formula  symmetry  system  theory  remark  result
HfO₂/Sb₃Ta interface, interfacial oxygen 7 nm⁻²  -  -  ML-r²SCAN  a learned potential made the glass  unrelaxed W_sep 2.28 J m⁻²
junction between LaLuO₃ and Ba₀.₅Sr₀.₅Zr₀.₇₅Sn₀.₂₅O₃, (001) orientation, at the in-plane lattice constant of PbZr₀.₇₅Ti₀.₂₅O₃  -  -  an ML model of a dielectric-dependent hybrid with spin–orbit coupling  this method failed a lab check  conduction band offset ΔE_c (positive if lower in LaLuO₃) -1.58 eV
C₄H₂O₄N₂  P2₁/c  -  ML-r²SCAN  -  effective mass of holes 5.1 m_0
amorphous Si44Al26Ba16La14 oxynitride with 50% N  -  -  ML-r2SCAN+rVV10  a learned potential made the glass  density ρ 4.10 g cm⁻³
YPdSb  F-43m  Se on Sb's site  ML-HSE06  further charges may be stable  (+/0) defect level above the top of the valence band 0.40 eV
SnCe₂Cs₂S₆  C2/m  -  ML-r2SCAN+rVV10  -  effective mass of holes 6.2 m_0
Ga₆Ca₅O₁₄  P2₁/c  lithium on the calcium site  ML-r2SCAN with HSE06 band edges  further charges may be stable  (0/−) defect level above the top of the valence band 1.39 eV
a-Ge₁₂S₂₄Se₄₉Sn₁₅  -  -  ML-r2SCAN+rVV10  a learned potential made the glass  density ρ 4.10 g cm⁻³
GaPt₂Ca₂  C2/c  (111)-oriented surface  ML-r²SCAN  -  *NH₃ adsorption energy ΔE from r2SCAN -0.92 eV
a-Ge₀.₆₉Al₀.₃₁O₁.₈₄₅  -  -  ML-r2SCAN+rVV10  a learned potential made the glass  formation energy per atom -2.12 eV/atom
HfO₂/NbRu interface  -  -  ML-r²SCAN  a learned potential made the glass; this method failed a lab check  effective work function 3.93 eV
Ti₂CCl₂/monolayer PtS₂ contact  -  -  ML-r2SCAN+rVV10 with HSE06 band edges  this method failed a lab check  n-SBH 0.49 eV